Surrogate-model predictions

| crystal | symmetry | case | method | remark | result |
|---|---|---|---|---|---|
| wurtzite AlN | P63mc | C interstitial with the O-on-N substitution as its nearest neighbour | surrogate HSE06 | - | binding energy of the pair in charge state +1 0.57 eV |
| 3C-SiC | - | one B atom in place of a host C atom and Co substituting for C side by side | ML-predicted HSE06 | - | fixed-charge binding energy (q = +2) 1.47 eV |
| α-Al2O3 | - | Hf in place of one Al atom paired with a Na atom at an interstitial site | ML-HSE06 | - | binding energy of the pair in charge state -1 2.05 eV |
| silicon | - | single Li interstitial adjacent to substitutional P on the Si site | estimated HSE06 | - | equilibrium binding energy at mid-gap -0.55 eV |
| β-Ga2O3 | - | single W atom replacing Ga paired with the Sn_Ga substitutional defect at nearest-neighbour distance | surrogate HSE06 | - | fixed-charge binding energy for Sn_Ga(+1) + W_Ga(+3) → Sn_Ga–W_Ga(+4) -1.04 eV |
| monoclinic ZrO2 | - | sodium in place of one zirconium atom paired with silicon replacing a zirconium atom | estimated HSE06 | - | fixed-charge binding energy for Na_Zr(+1) + Si_Zr(0) → Na_Zr–Si_Zr(+1) 1.3 eV |
| rutile SnO2 | - | As on O's site next to Zn on Sn's site | estimated HSE06 | - | binding energy for As_O(+3) + Zn_Sn(-2) → As_O–Zn_Sn(+1) 4.05 eV |
| monoclinic HfO2 | - | C interstitial adjacent to Si substituting for Hf | ML-estimated HSE06 | shallow levels aren't counted | ε(+2/+1) − E_V 3.27 eV |
| wurtzite GaN | - | Ta on Ga's site next to interstitial Cu | surrogate HSE06 | shallow levels aren't counted | +3/+1 level relative to the VBM 1.92 eV |
| zinc-blende GaAs | F-43m | O on As's site next to O on As's site | ML-estimated HSE06 | - | binding energy for all-neutral constituents 1.29 eV |
| SiO2 | P3221 | +1 state of interstitial H, α-quartz | surrogate r2SCAN | - | activation energy for migration 0.54 eV |
| zinc-blende ZnS | - | nearest-neighbour configuration of As occupying one S site and a single Sn atom replacing Zn | estimated HSE06 | - | energy lowering upon pairing, As_S(-1) + Sn_Zn(0) → As_S–Sn_Zn(-1) 0.47 eV |
| LaAlO3 | - | diffusing Sn interstitials [+2], rhombohedral | ML-r2SCAN | - | migration energy 1.41 eV |
| HfZrO4 | Pc | Se on the O sublattice next to a vacancy left by a missing Hf atom, an ordered alloy | ML-predicted HSE06 | - | binding energy (attraction positive) for Se_O(+4) + v_Hf(0) → Se_O–v_Hf(+4) 6.78 eV |
| MgO | Fm-3m | Cu migration by the interstitial mechanism, rock-salt, charge -1 | surrogate HSE06 | - | diffusion barrier 0.77 eV |
| diamond (C) | - | Cr_i-Li_i complex | estimated HSE06 | - | stabilization energy of the pair in Cr_i(+2) + Li_i(+1) → Cr_i–Li_i(+3) -1.05 eV |